These calculated values have been blurred a little, so none is exact

Formula, Symmetry, Case, Method, Remark, Result
4H-SiC, P63mc, interstitial C next to interstitial H, approximate HSE06, -, transition level ε(0/1-) measured down from the CBM 0.68 eV
HZO (HfZrO4), Pc, "tungsten–lanthanum defect pair (W_Hf–La_Hf), an ordered alloy", approximate HSE06, -, transition level ε(1+/0) measured down from the CBM 2.64 eV
tetragonal strontium titanate, I4/mcm, sodium–magnesium defect pair (Na_Sr–Mg_Ti), approximate HSE06, "sensitive to the host's soft mode; the perfect host can distort, which the reference lacks; the host may rearrange around Mg_Ti–Na_Sr(0); the host may rearrange around Mg_Ti–Na_Sr(-1)", transition level ε(0/1-) measured down from the CBM 2.49 eV
β-gallium oxide, -, vacancy–nitrogen defect pair (Va_O–N_O), approximate HSE06, -, transition level ε(1+/1-) measured down from the CBM 1.32 eV
zircon-type ZrSiO4, -, phosphorus–fluorine defect pair (P_Si–F_O), approximate HSE06, some electrons of F_O–P_Si(-4) may be the host's own, transition level ε(0/4-) measured down from the CBM 0.52 eV
tetragonal rutile tin dioxide, -, niobium–gallium defect pair (Nb_Sn–Ga_Sn), approximate HSE06, -, transition level ε(1+/0) measured down from the CBM 2.12 eV
theta-Al2O3, C2/m, F on O's site next to a vacancy of O, approximate HSE06, at or just beyond a band edge in HSE06, transition level ε(1-/2-) measured down from the CBM -0.32 eV
monoclinic zirconia, -, niobium–fluorine defect pair (Nb_Zr–F_O), approximate HSE06, -, transition level ε(2+/1+) measured down from the CBM 2 eV
molybdenite (molybdenum disulfide), P6_3/mmc, vacancy–fluorine defect pair (Va_S–F_S), approximate HSE06, at or just beyond a band edge in HSE06, transition level ε(1-/2-) measured down from the CBM -0.04 eV
B1 magnesium oxide, -, vacancy–vacancy defect pair (Va_O–Va_O), approximate HSE06, -, transition level ε(1+/0) measured down from the CBM 2.87 eV
alpha-quartz SiO2, P3221, As on Si's site next to S on O's site, approximate HSE06, -, transition level ε(0/1-) measured down from the CBM 3.78 eV
o-hafnium oxide, Pca2_1, scandium–magnesium defect pair (Sc_Hf–Mg_Hf), approximate HSE06, -, transition level ε(0/1-) measured down from the CBM 5.46 eV
wurtzite aluminum nitride, P6_3mc, zirconium–oxygen defect pair (Zr_Al–O_N), approximate HSE06, -, transition level ε(1+/0) measured down from the CBM 1.21 eV